Properties predicted by machine learning for possibly hypothetical materials.

ML-r2SCANh gives Cu2ZnGeTe4 [I-42m, no. 121] a ΔH_f of -0.28 eV atom⁻¹. ML-DFT-HSE06 predicts that Hf2ZrRh4Ge4 [I-42m, no. 121] has a predicted bandgap energy of 0.68 eV. ML-r2SCAN+rVV10 with HSE06 band edges predicts that Ru(0001) on BeO(0001)A (remark: this method failed a lab check) has a barrier height Φ_Bn of 5.14 eV. ML-DFT-r2SCAN gives iodine in silver at 600 K a segregation free energy at grain boundaries (ΔF_seg) of -0.63 eV. ML-r2SCAN with HSE06 band edges predicts that arsenic on the sulfur site (AsS) in HgAl4As4S [R3m, no. 160] (remark: further charges may be stable) has a (0/-) acceptor level above the valence band of 0.54 eV. ML-r2SCAN+rVV10 with HSE06 band edges gives the Fe(110)/1L α-In2Se3 (tetrahedral In down) junction (remark: this method failed a lab check) a barrier height Φ_Bn of 0.36 eV. ML-r2SCAN+U gives YCrSbO6 [P42nm, no. 102] an electron effective mass of 10.4 mₑ. ML-DFT-r2SCAN predicts that a film of TaB on SiGe(001) has a specific interfacial energy of 1.93 J/m2. ML-DFT-HSE06 predicts that Ba3NiBi4 [Immm] has a predicted bandgap energy of 0.00 eV. ML-r2SCAN with HSE06 band edges gives Hf on Nb's site in GaNbO4 [C2/m] (remark: further charges may be stable) a (0/-) acceptor level above the valence band of 1.34 eV. ML-DFT-r2SCAN predicts that BaTl on top of a-Al2O3, with 2 O/nm² at the interface (remark: a learned potential made the glass; this method failed a lab check) has an effective work function of the metal on the dielectric of 3.38 eV. ML-DFT-HSE06 predicts that V2Ga8P2Se11O11 [C2/c, no. 15] has a predicted bandgap energy of 1.75 eV. ML-r2SCAN+rVV10 gives K8W3S7 [R-3, no. 148] a mean κ_lat at 300 K with no phonon–isotope scattering (r2SCAN phonon BTE) of 0.75 W/mK. ML-DFT-r2SCAN predicts that PbIF3 [Cmce, no. 64] has an ion-clamped dielectric constant (r²SCAN) of 4.01. ML-r2SCAN with HSE06 band edges predicts that silicon on the antimony site (SiSb) in AgGeSbO5 [C2/c, no. 15] (in the growth that favours it most) (remark: further charges may be stable) has a formation energy (E_F = E_g/2) of 2.33 eV. ML-DFT-r2SCAN predicts that Gd2Al20V2Ga9 [P31m] has a ΔH_f of -0.16 eV atom⁻¹.